Calculated results with some random noise added

We ran approximate HSE06 hybrid DFT on As_Si–V_Si in zinc-blende SiGe (ordered alloy) (remark: As_Si–v_Si(0) can rearrange into a lower defect) and found that its complex binding energy (isolated defects minus complex) for As_Si⁺ + V_Si⁻ ⇌ (As_Si–V_Si)⁰ is 0.6 eV.

We ran approximate HSE06 hybrid DFT on Mg_B–Si_B in h-BN in P63/mmc, hexagonal (remark: the host may rearrange around Mg_B–Si_B(-2)) and found that its complex binding energy (isolated defects minus complex) for Fermi level at the conduction band minimum is 0.76 eV.

We ran approximate HSE06 hybrid DFT on O_i–O_i in Ge and found that its complex binding energy (isolated defects minus complex) for neutral pair from neutral constituents is 0.25 eV.

We ran approximate HSE06 hybrid DFT on Cd_Ga–Mg_Ga in GaP and found that its complex binding energy (isolated defects minus complex) for Cd_Ga⁻ + Mg_Ga⁻ + 2 h⁺ ⇌ (Cd_Ga–Mg_Ga)⁰ is -0.26 eV.

When Sn_Ga–O_i in β-Ga2O3 is calculated with approximate HSE06 hybrid DFT, the complex binding energy (isolated defects minus complex) for neutral pair from neutral constituents is 1.29 eV.

We ran approximate HSE06 hybrid DFT on Al_Si–As_Si in 4H-SiC and found that its complex binding energy (isolated defects minus complex) for neutral pair from neutral constituents is 3.09 eV.

When N on O's site next to Si on Y's site in cubic Y2O3 in Ia-3 is calculated with approximate HSE06 hybrid DFT, the complex binding energy (isolated defects minus complex) for N_O⁰ + Si_Y⁺ ⇌ (N_O–Si_Y)⁺ is 0.77 eV.

We ran approximate HSE06 hybrid DFT on Zr_Hf–V_Hf in monoclinic HfO2 (remark: the host may rearrange around Zr_Hf–v_Hf(0); the host may rearrange around v_Hf(0)) and found that its complex binding energy (isolated defects minus complex) for Zr_Hf⁰ + V_Hf⁰ ⇌ (Zr_Hf–V_Hf)⁰ is -0.21 eV.

When V_In–F_i in bixbyite In2O3 is calculated with approximate HSE06 hybrid DFT (remark: v_In–F_i(-2) can rearrange into a lower defect; the host may rearrange around v_In–F_i(-2); v_In–F_i can rearrange into a lower defect; F_i can rearrange into a lower defect), the complex binding energy (isolated defects minus complex) for V_In⁻ + F_i⁻ ⇌ (V_In–F_i)²⁻ is 0.52 eV.

When C_O–F_i in monoclinic ZrO2 in P21/c, monoclinic is calculated with approximate HSE06 hybrid DFT (remark: C_O–F_i(0) can rearrange into a lower defect; the host may rearrange around C_O–F_i(0); C_O–F_i can rearrange into a lower defect; F_i can rearrange into a lower defect), the complex binding energy (isolated defects minus complex) for C_O⁺ + F_i⁻ ⇌ (C_O–F_i)⁰ is 2.3 eV.

We ran approximate HSE06 hybrid DFT on Ga_As–V_As in GaAs (remark: Ga_As–v_As can rearrange into a lower defect; v_As can rearrange into a lower defect) and found that its complex binding energy (isolated defects minus complex) for Ga_As⁻ + V_As⁺ ⇌ (Ga_As–V_As)⁰ is 0.81 eV.

When Ti_Mg–V_Mg in MgO is calculated with approximate HSE06 hybrid DFT, the complex binding energy (isolated defects minus complex) for Ti_Mg⁰ + V_Mg²⁻ ⇌ (Ti_Mg–V_Mg)²⁻ is -0.01 eV.

We ran approximate HSE06 hybrid DFT on Mg_Si–P_Si in α-quartz SiO2 in P3221, trigonal (remark: the host may rearrange around Mg_Si(0)) and found that its complex binding energy (isolated defects minus complex) for neutral pair from neutral constituents is 6.18 eV.

We ran approximate HSE06 hybrid DFT on C_Si–Cl_i in Si and found that its complex binding energy (isolated defects minus complex) for C_Si⁰ + Cl_i⁺ ⇌ (C_Si–Cl_i)⁺ is 0.28 eV.

We ran approximate HSE06 hybrid DFT on V_O–V_Sc in cubic Sc2O3 in Ia-3, cubic and found that its complex binding energy (isolated defects minus complex) for V_O⁰ + V_Sc³⁻ ⇌ (V_O–V_Sc)³⁻ is 0.15 eV.

We ran approximate HSE06 hybrid DFT on La_Hf–Y_Zr in HfZrO4 in Pc, monoclinic (ordered alloy) and found that its complex binding energy (isolated defects minus complex) for La_Hf⁻ + Y_Zr⁻ ⇌ (La_Hf–Y_Zr)²⁻ is 0.05 eV.

We ran approximate HSE06 hybrid DFT on N on O's site next to Zn on Sn's site in rutile SnO2 in P42/mnm (remark: N_O–Zn_Sn(+5) may not be converged; N_O(+5) can rearrange into a lower defect; N_O(+5) may not be converged; the host may rearrange around N_O(+5); the host may rearrange around Zn_Sn(+2)) and found that its complex binding energy (isolated defects minus complex) for Fermi level at the valence band maximum is 4.92 eV.

We ran approximate HSE06 hybrid DFT on Al_Ga–Mg_Zn in InGaZnO4 in P2/m, monoclinic (ordered alloy) and found that its complex binding energy (isolated defects minus complex) for neutral pair from neutral constituents is 0.02 eV.

When Al_Ge–As_Ge in rutile GeO2 is calculated with approximate HSE06 hybrid DFT, the complex binding energy (isolated defects minus complex) for Al_Ge⁻ + As_Ge⁺ ⇌ (Al_Ge–As_Ge)⁰ is 0.32 eV.

When Sn_Zn–V_O in ZnO is calculated with approximate HSE06 hybrid DFT (remark: Sn_Zn–v_O(+4) may not be converged), the complex binding energy (isolated defects minus complex) for Sn_Zn²⁺ + V_O²⁺ ⇌ (Sn_Zn–V_O)⁴⁺ is -1.95 eV.

When Ca_Ga–Li_i in GaN is calculated with approximate HSE06 hybrid DFT, the complex binding energy (isolated defects minus complex) for Ca_Ga⁰ + Li_i⁺ ⇌ (Ca_Ga–Li_i)⁺ is 0.15 eV.

We ran approximate HSE06 hybrid DFT on V_F–H_i in fluorite CaF2 (remark: the atom fills the vacancy) and found that its complex binding energy (isolated defects minus complex) for neutral pair from neutral constituents is 3.86 eV.

When La_Hf–Ti_Hf in zircon-type HfSiO4 is calculated with approximate HSE06 hybrid DFT, the complex binding energy (isolated defects minus complex) for La_Hf⁻ + Ti_Hf⁻ ⇌ (La_Hf–Ti_Hf)²⁻ is -0.44 eV.

When C_Si–C_Si in beta-Si3N4 is calculated with approximate HSE06 hybrid DFT, the complex binding energy (isolated defects minus complex) for C_Si²⁻ + C_Si⁰ ⇌ (C_Si–C_Si)²⁻ is 2.33 eV.

We ran approximate HSE06 hybrid DFT on As_C–C_i in diamond (C) and found that its complex binding energy (isolated defects minus complex) for As_C⁺ + C_i⁺ ⇌ (As_C–C_i)²⁺ is 0.47 eV.

When Li on Zn's site next to Li on Zn's site in zinc-blende ZnSe in F-43m is calculated with approximate HSE06 hybrid DFT, the complex binding energy (isolated defects minus complex) for Li_Zn⁻ + Li_Zn⁻ + 2 h⁺ ⇌ (Li_Zn–Li_Zn)⁰ is 0.37 eV.

We ran approximate HSE06 hybrid DFT on Hf on Al's site next to Hf on Al's site in wurtzite AlN in P63mc and found that its complex binding energy (isolated defects minus complex) for Fermi level in the middle of the gap is -0.84 eV.

When S_P–Sn_In in InP is calculated with approximate HSE06 hybrid DFT, the complex binding energy (isolated defects minus complex) for S_P⁺ + Sn_In⁺ ⇌ (S_P–Sn_In)²⁺ is -0.5 eV.

We ran approximate HSE06 hybrid DFT on F_O–V_Si in sinoite (Si2N2O) (remark: the host may rearrange around F_O–v_Si(+1); v_Si can rearrange into a lower defect) and found that its complex binding energy (isolated defects minus complex) for F_O⁺ + V_Si⁰ ⇌ (F_O–V_Si)⁺ is 3.62 eV.

We ran approximate HSE06 hybrid DFT on O_S–Re_Mo in 2H-MoS2 (remark: the donor level of Re_Mo is probably too deep) and found that its complex binding energy (isolated defects minus complex) for Fermi level at the conduction band minimum is -0.29 eV.

When V_O–V_O in A-type La2O3 is calculated with approximate HSE06 hybrid DFT, the complex binding energy (isolated defects minus complex) for V_O⁺ + V_O⁺ ⇌ (V_O–V_O)²⁺ is -0.03 eV.

We ran approximate HSE06 hybrid DFT on N_Se–Ta_W in 2H-WSe2 in P63/mmc, hexagonal and found that its complex binding energy (isolated defects minus complex) for N_Se⁰ + Ta_W⁻ ⇌ (N_Se–Ta_W)⁻ is -0.21 eV.